formula  theory  remark  valence offset (film less substrate) [eV]
ZrMo2O8(20-1) on a TmOI(001) substrate  ML-r²SCAN+rVV10 with HSE06 band edges  4f levels left out  -2.71